Surrogate-model predictions

formula; space group; case; method; remark; result
GaN; P63mc; Ti migration by the interstitial mechanism, wurtzite, charge +4; ML-estimated DFT-HSE06; -; migration barrier 1.73 eV
wurtzite AlN; P63mc; interstitial H next to interstitial vanadium (V, which isn't a vacancy); ML-predicted DFT-HSE06; shallow levels aren't counted; (0/-) level relative to the valence band maximum 5.01 eV
monoclinic hafnia; P2_1/c; oxygen-site fluorine paired with hafnium-site lanthanum; ML-estimated DFT-HSE06; shallow levels aren't counted; (2+/+) level relative to the valence band maximum 0.2 eV
germanium (Ge); Fd-3m; cadmium–vacancy pair moving on the germanium sublattice, diamond-cubic, doubly positive; ML-DFT-r2SCAN; -; migration barrier 0.92 eV
4H-SiC; P63mc; B on Si's site next to interstitial N; ML-DFT-HSE06; shallow levels aren't counted; (-/2-) level relative to the valence band maximum 2.83 eV
α-quartz silica; P3_221; silicon-site magnesium paired with a beryllium interstitial; surrogate DFT-HSE06; -; complex binding energy (energy cost of separating the pair) for Mg(Si)^2- + Be(i)^+ → (Mg(Si)–Be(i))^- 3.2 eV
2H-molybdenum disulphide; P6_3/mmc; molybdenum-site rhenium paired with an oxygen interstitial; ML-estimated DFT-HSE06; -; complex binding energy (energy cost of separating the pair) for Fermi level at the valence band maximum 0.06 eV
alpha-aluminum oxide; -; aluminum-site hafnium paired with aluminum-site tungsten; ML-estimated DFT-HSE06; -; complex binding energy (energy cost of separating the pair) for neutral pair from neutral constituents 1.75 eV